Surrogate-model predictions

ML-r2SCAN+rVV10 gives Fm-3m Ag(110) on P4132 Ta3Al2C(110) a work of separation of 2.99 J/m².